Predictions of a model fitted to DFT for known or invented materials (not simulated directly)

W(110)/4H-type SiC(10−10) interface by ML-r2SCAN+rVV10 with HSE06 band edges -> electron barrier 1.54 eV
Sb(0001)/TiO2-ended SrTiO3(001) interface by ML-r2SCAN+rVV10 with HSE06 band edges -> electron barrier 1.06 eV
Mo(110)/Ca-ended CaTiO3(010) interface by ML-r2SCAN+rVV10 with HSE06 band edges -> electron barrier 0.35 eV
Al(111)/α-cristobalite-type SiO2(101) interface by ML-r2SCAN+rVV10 with HSE06 band edges -> electron barrier 3.25 eV